crystal  symmetry  system  functional  remark  result
Zr6Hf2NSe3  C2/m  -  ML-r2SCAN  -  plasma frequency ω_p 2.63 eV
Zr on BP(001)  -  -  ML-r2SCAN  -  interface energy -0.64 J/m2
ScB12 on AlGaN2(0001)  -  -  ML-r2SCAN with HSE06 band edges  this method failed a lab check  n-type SBH 1.60 eV
ordered Zn0.6Mg0.4Te  C2  -  ML-HSE06  -  estimated band gap E_g 2.66 eV
(01-12) Sc2AuCu3 surface  R-3m  -  ML-r2SCAN  -  surface energy σ 1.53 J/m2
amorphous Hf58Y24Al18 oxide  -  -  ML-r2SCAN+rVV10  a learned potential made the glass  modulus of elasticity in tension 141 GPa
Ba4TcO6  P4/mmm  -  ML-r2SCAN  -  formation energy -2.62 eV/atom
ordered LiAlIn3.5Ga3.5  P4/m  -  ML-r2SCAN  without LO-TO splitting  highest Γ-point phonon frequency 284 cm⁻¹
niobium pentoxide (100) [C2/c] on top of bismuth telluride (0001) [R-3m]  -  -  ML-r2SCAN+rVV10 with HSE06 band edges  -  ΔE_v (Nb2O5 relative to Bi2Te3) -3.12 eV
CoCu3  P6_3/mmc  -  ML-r2SCAN  -  plasma frequency ω_p 4.79 eV
calcium stannate/LaLu0.25Sc0.75O3 interface on a (001) BaSn0.5Ge0.5O3 substrate  -  -  an ML model of a dielectric-dependent hybrid+SOC  this method failed a lab check  ΔE_c (LaSc0.75Lu0.25O3 relative to CaSnO3) 2.39 eV
Sc2GaN3  C2/c  neutral N-site vacancy, nitrogen chemical potential at its upper limit  ML-r2SCAN  -  energy of formation 2.75 eV